Approximate values from a learned model for materials that may not exist:

Q: What does ML-r2SCAN+U+rVV10 give for KTl2PuBr6 (P2_1/c)?
A: The hole mass is 17.9 m_e.

Task: estimate the ML-r2SCAN result for AuGa2 on AlSb(110).
Answer: interface energy 0.53 J/m²

Q: What does ML-r2SCAN+rVV10 give for bilayer W2MnCl10 (remark: this method failed a lab check)?
A: The work of separation is 0.223 J/m².

Q: What does ML-r2SCAN+rVV10 give for Rh (001) on K-terminated cubic perovskite-structured KMgF3 (001) (remark: this method failed a lab check)?
A: The work of separation is 0.38 J/m².